Machine-learning estimates, not calculations

compound  system  functional  migration barrier [eV]
SiC  Cr on interstitial sites carrying total charge +2, 4H  ML-predicted r2SCAN  3.09